{"compound": "Fe(110) on rock salt-structured SrO(001)", "method": "ML-r2SCAN+rVV10 with HSE06 band edges", "Schottky barrier to the conduction band [eV]": 1.78}